Estimates for ideal, clean interfaces

According to ML-predicted r2SCAN+rVV10, a cubic LaNi2(100)/cubic Y2C3(100) junction has a work of separation of 2.3 J/m².
At the ML-predicted r2SCAN+rVV10 level, an orthorhombic Cu3Sn(100)/cubic HoTl(111) junction shows a work of separation of 2 J/m².
According to ML-predicted r2SCAN+rVV10, a trigonal Ni2In3(0001)/rhombohedral YOF(01-12) junction (remark: this method failed a lab check: work of separation) has a work of separation of 0.6 J/m².
At the ML-predicted r2SCAN+rVV10 level, an orthorhombic Co2Si(101)/rhombohedral SrSn2As2(0001) junction shows a work of separation of 1.9 J/m².
At the ML-predicted r2SCAN+rVV10 level, Cmcm CrB(111) on P42/mnm IrO2(110) shows a work of separation of 2.7 J/m².
At the ML-predicted r2SCAN+rVV10 level, Pm-3m YMg(100) on R-3m Ca2AsI(10-14) (remark: this method failed a lab check: work of separation) shows a work of separation of 0.9 J/m².
At the ML-predicted r2SCAN+rVV10 level, an orthorhombic Zr2Se(100)/cubic HfO2(110) junction (remark: this method failed a lab check: work of separation) shows a work of separation of 1.5 J/m².
At the ML-predicted r2SCAN+rVV10 level, Fm-3m AcH2(110) on P21/m Nb2Se3(10-1) shows a work of separation of 1.5 J/m².
At the ML-predicted r2SCAN+rVV10 level, a cubic CoSi2(110)/orthorhombic ScSi(111) junction shows a work of separation of 2.8 J/m².
At the ML-predicted r2SCAN+rVV10 level, R-3m LiRhO2(10-14) on C2/c Ba2ZnO3(001) shows a work of separation of 1.2 J/m².
At the ML-predicted r2SCAN+rVV10 level, Pm-3m YbIn(110) on Pm-3m ScPt3(100) shows a work of separation of 3.7 J/m².
At the ML-predicted r2SCAN+rVV10 level, a hexagonal CuS(0001)/cubic Ir(110) junction shows a work of separation of 2.9 J/m².